Neural-network predictions (not first-principles results):

ML-r²SCAN+rVV10 run on B1 KF(100) covered by bct In(101) (remark: this method failed a lab check) finished: interface separation energy = 0.26 J/m^2
ML-r²SCAN+rVV10 run on face-centered cubic Au(111) covered by tetragonal Ta₃B₂(110) (remark: this method failed a lab check) finished: interface separation energy = 3.91 J/m^2
ML-r²SCAN+rVV10 run on P4/nmm BaHCl(001) on Pnnm Sc4Te3(010) (remark: this method failed a lab check) finished: interface separation energy = 0.45 J/m^2
ML-r²SCAN+rVV10 run on orthorhombic Rh₂S₃(001) covered by fcc Cu(100), fit 2 (remark: this method failed a lab check) finished: interface separation energy = 2.18 J/m^2
ML-r²SCAN+rVV10 run on rock-salt NiO(100) covered by cubic MgAl₂O₄(111) (remark: this method failed a lab check) finished: interface separation energy = 2.07 J/m^2
ML-r²SCAN+rVV10 run on Pa-3 CuS2(100) on Pnma Sb2Se3(101) (remark: this method failed a lab check) finished: interface separation energy = 0.29 J/m^2
ML-r²SCAN+rVV10 run on hexagonal MoTe₂(0001) covered by cubic CdTe(100) (remark: this method failed a lab check) finished: interface separation energy = 0.26 J/m^2
ML-r²SCAN+rVV10 run on fcc Cu(100) covered by monoclinic HfTe₃(001), fit 2 (remark: this method failed a lab check) finished: interface separation energy = 1.30 J/m^2
ML-r²SCAN+rVV10 run on Fm-3m LiCl(100) on F-43m TiNiSn(110) (remark: this method failed a lab check) finished: interface separation energy = 0.55 J/m^2
ML-r²SCAN+rVV10 run on cubic CdSe(110) covered by tetragonal AgGaS₂(101) (remark: this method failed a lab check) finished: interface separation energy = 0.54 J/m^2
ML-r²SCAN+rVV10 run on orthorhombic Cr₃C₂(001) covered by hexagonal Ru₂B₃(10-11) (remark: this method failed a lab check) finished: interface separation energy = 4.93 J/m^2
ML-r²SCAN+rVV10 run on cubic Na₂Se(110) covered by monoclinic BeP₂(110), fit 2 (remark: this method failed a lab check) finished: interface separation energy = 0.69 J/m^2
ML-r²SCAN+rVV10 run on cubic BaS(100) covered by cotunnite-type BaH₂(011) (remark: this method failed a lab check) finished: interface separation energy = 0.57 J/m^2
ML-r²SCAN+rVV10 run on P212121 ZnO2H2(001) on Pca21 ZrO2(100) (remark: this method failed a lab check) finished: interface separation energy = 1.91 J/m^2
ML-r²SCAN+rVV10 run on cubic AlAs(110) covered by face-centered cubic Pt(100) (remark: this method failed a lab check) finished: interface separation energy = 3.25 J/m^2
ML-r²SCAN+rVV10 run on SiC(110) (F-43m) covered by CsCl-type YAg(100) (remark: this method failed a lab check) finished: interface separation energy = 3.29 J/m^2